These notes report only estimates from a machine-learned model of what the named methods would give, not calculations or measurements. Some random noise has been added.

For the relaxed work of separation of a layer of Cu(111) on a substrate of ZrO2(101) (tetragonal zirconia structure) with Cl at a dose of 4.4e14 cm^-2 sandwiched between them (remark: not checked against measurements), surrogate r2SCAN yields about 0.31 J/m².
The short answer is that the surrogate r2SCAN+rVV10 work of separation (relaxed separated slabs minus the joined interface, per unit area, with the impurity on its preferred side) for Sn(100) on lithiophosphate-type Li3PO4(110) with 1.2e15 Cl atoms per square centimetre between them (remark: this method failed a lab check: a work of adhesion's change between two substrates) is 0.3 J/m².
Applied to Pb(111) bonded to MgO(110) (rock salt structure) with N at an areal density of 10.7 nm^-2 in between (remark: this method failed a lab check: a work of adhesion's change between two substrates), surrogate r2SCAN+rVV10 gives the separation energy per unit area (after relaxation, impurity kept on the side that minimizes the energy) as 0.2 J/m2.
Surrogate r2SCAN+rVV10 puts the interfacial work of separation for the Y(0001)-on-tetragonal zirconia-type ZrO2(001) interface carrying 0.92 ML of Ti (remark: this method failed a lab check: a work of adhesion's change between two substrates) at 2.5 J/m².
Estimated interfacial work of separation (both surfaces relaxed, impurity retained by the one that binds it more strongly) for the Rh(111)-on-FeSi-type CoSi(001) interface carrying a sheet density of 3.1e14 Cl atoms per cm² (remark: this method has passed no lab check, and failed one on pairs that react) (surrogate r2SCAN+rVV10): 1.7 J/m2.
Modelling Mg(0001)/TiB(101) (FeB structure) with F at 0.85 monolayer coverage between film and substrate (remark: this method has passed no lab check, and failed one on pairs that react) with surrogate r2SCAN+rVV10, one finds that the interfacial work of separation is 2.00 J/m2.
Method: surrogate r2SCAN; property: interfacial work of separation (both surfaces relaxed, impurity retained by the one that binds it more strongly); structure: the Os(0001)/C-ended tungsten carbide-type WC(0001) boundary decorated with 0.23 ML of Cl (remark: not checked against measurements); value: about 1.8 J/m².
Within the surrogate r2SCAN approximation, the relaxed adhesion energy (work per area to split the interface, minimized over which surface keeps the impurity) for the interface between Pd(001) and TaN-ended tungsten carbide-type TaN(10-11) containing Al at 0.42 monolayer coverage (remark: not checked against measurements) takes the value about 2.9 J/m2.
In the case of Cu3Au(111) in contact with fluorite-type CaF2(111) across an interface containing 10.1 Zr atoms per square nanometre (remark: this method failed a lab check: a work of adhesion's change between two substrates), the work of adhesion (energy per area to part the interface into relaxed surfaces, leaving the impurity where the energy is lower) from surrogate r2SCAN+rVV10 is about 1.30 J/m2.
The impurity-modified work of separation that surrogate r2SCAN+rVV10 assigns to Pd2Si(11-21) (Fe2P structure) covered first with 4.7 atoms of C per square nanometre and then with Ag(111) (remark: this method has passed no lab check, and failed one on pairs that react) is 1.9 J/m².
Note that the surrogate r2SCAN relaxed separation work (lower of the values for leaving the impurity on the film or on the substrate) for orthorhombic perovskite-type LaGaO3(120) covered first with 9.5 Cl atoms per square nanometre and then with In(101) (remark: not checked against measurements) is 0.4 J/m2.
